Estimated by a model fitted to DFT

When the Si(Hf)–Fe(Hf) center in monoclinic HfO₂ is calculated with ML-estimated hybrid DFT (HSE06) (remark: shallow levels aren't counted), the trap level E_t − E_v (2-/3-) is 5.15 eV.